These calculated values have been blurred a little, so none is exact

Task: estimate the approximate HSE06 result for the C_Si-F_C complex in 4H-SiC (space group P63mc).
Answer: 0/-1 transition level relative to the CBM (downward) -0.22 eV

Q: What does approximate HSE06 give for N on the O site beside Al on the Zr site in Hf0.5Zr0.5O2 in hafnia's polar orthorhombic form, with Hf and Zr in alternate (001) planes (remark: the host may rearrange around Al_Zr–N_O(+4))?
A: The CBM-referenced depth of ε(+4/+3) is 4.05 eV.

Task: estimate the approximate HSE06 result for C on Al's site next to Hf on Al's site in α-Al2O3 (remark: C_Al–Hf_Al(-3) has rearranged away from the named sites; the host may rearrange around C_Al–Hf_Al(-3); C_Al–Hf_Al(-4) can rearrange into a lower defect; C_Al–Hf_Al(-4) has rearranged away from the named sites; the host may rearrange around C_Al–Hf_Al(-4); C_Al–Hf_Al(-4) may not be converged).
Answer: charge transition level (-3/-4) below the conduction band minimum 1.38 eV